Properties predicted by machine learning for real and hypothetical materials (not simulated directly)

| Compound | Symmetry | Case | Theory | Remark | Result |
|---|---|---|---|---|---|
| Ba₂SrV₂O₈ | R3̄m, No. 166 | - | ML-r2SCAN | - | electron effective mass m* 2.54 m₀ |
| Tm₆Bi₁₀P₂O₂₉ | I4̄m2, No. 119 | - | ML-r²SCAN and HSE06 | - | electronic part of the relative permittivity (εel) 4.65 |
| Na₂Zn₃O₄ | C2/c, No. 15 | (001) facet | ML-r2SCAN | - | surface energy 0.82 J m⁻² |
| Fe₄AlGeO₈ | Cm, No. 8 | - | ML-r2SCAN | - | total (electronic + ionic) dielectric constant 14.3 |
| Zn₂GeSiP₄ | I4̄, No. 82 | antimony incorporated on the germanium sublattice | ML-HSE06 | further charges may be stable | acceptor ionization energy (0/-) 1.90 eV |
| Pt₃Si/a-Al₂O₃ interface | - | - | ML-r2SCAN | a learned potential made the glass | unrelaxed work of separation 1.22 J m⁻² |
| GaO(NO3) | F-43m | - | ML-HSE06 | - | estimated E_gap 4.38 eV |
| Ti₂V₂O₉ | C2/c, No. 15 | - | ML-r2SCAN | - | formation energy -2.85 eV/atom |
| film of C2/m MgV₂O₆(001) on I4̄ Cu₂ZnSnS₄(100) | - | - | ML-r²SCAN+rVV10 with HSE06 band edges | - | valence band offset (MgV₂O₆ relative to Cu₂ZnSnS₄) -1.92 eV |
| Sr₂Li₃Bi₃TeO₁₁ | P2₁, No. 4 | - | ML-r2SCAN | - | hole mass 3.18 m₀ |
| Hg₉(AsO₄)₄ | R3c, No. 161 | - | ML-HSE06 | - | electronic part of the relative permittivity (εel) 4.26 |
| GaN(101̄0) covered by Er₅Si₃ | - | - | ML-r²SCAN with HSE06 band edges | this method failed a lab check; 4f levels left out | n-SBH 0.76 eV |
| β-YF3-structured YF₃(010)–Zn(0001) interface | - | - | ML-r²SCAN+rVV10 with HSE06 band edges | - | n-SBH 3.57 eV |
| C2H8FN5O | P-1 | - | ML-r²SCAN+rVV10 | - | shear modulus 8.0 GPa |
| two-layer NbFeSe₃ | - | - | ML-r²SCAN+rVV10 | this method failed a lab check | work of adhesion (Wad) 0.325 J m⁻² |
| Mg2ZrMn3O12 | P21 | - | ML-r²SCAN+U | - | shear modulus 58 GPa |
| BaPoO₃ | R3c, No. 161 | (112̄0) facet, from the bulk band edges | ML-HSE06 | - | ionization energy 5.44 eV |
| melt-quenched amorphous tin niobium bismuth oxide (Sn₀.₇₇Nb₀.₁₆Bi₀.₀₇O₂.₀₄₅) | - | - | ML-r2SCAN | a learned potential made the glass | zero-frequency dielectric constant 16.5 |
| Au5Sn on GaAs(110) | - | - | ML-r²SCAN with HSE06 band edges | this method failed a lab check | n-SBH 0.84 eV |
| germanium disulphide | P4₂/m, No. 84 | - | ML-HSE06 | - | electronic part of the relative permittivity (εel) 4.24 |
| TiAl2Si6 | C222 | (010) surface | ML-RPBE | - | energy of hydrogen adsorption with the revised Perdew–Burke–Ernzerhof (RPBE) functional -0.07 eV |
| Pb₆LuO₇Br | Cmcm, No. 63 | - | ML-r²SCAN+rVV10 | - | estimated E_gap 2.22 eV |
| SrTiNiP2 | I-4m2 | - | ML-r2SCAN | - | formation energy -1.12 eV/atom |
| Ca₂Sb₂S₅ | P2₁/c, No. 14 | (010) facet | ML-r²SCAN+rVV10 | - | surface energy 0.49 J m⁻² |
| AgZrTeO₆ | C2/c, No. 15 | - | ML-r2SCAN | - | electron effective mass m* 2.42 m₀ |
| ordered Ga₀.₅In₀.₅Cl₂ | C2/c, No. 15 | chlorine vacancy | ML-HSE06 | further charges may be stable | acceptor ionization energy (0/-) 1.94 eV |
| Y-terminated aluminium diboride-structured YB₂(0001)–Zr(0001) interface | - | - | ML-r²SCAN+rVV10 | this method failed a lab check | separation work 2.94 J m⁻² |
| Ca₂Sn₃O₈ | R3̄m, No. 166 | - | ML-HSE06 | - | estimated E_gap 4.17 eV |
| Al₅As₃Se₃ | Cm, No. 8 | neutral arsenic vacancy, As-rich | ML-r²SCAN+rVV10 | - | defect formation energy 4.17 eV |
| Tb₃ScS₆ | Ia3̄, No. 206 | copper incorporated on the terbium sublattice | ML-DD-RSH-CAM | further charges may be stable; 4f levels left out | (+/0) donor level above the valence band 0.51 eV |
| AmTaO₄ | C2/c, No. 15 | - | ML-r2SCAN | - | estimated E_gap 0.67 eV |
| BaZnOSe | Cmcm | - | ML-r²SCAN+rVV10 | - | hole mass 0.68 m₀ |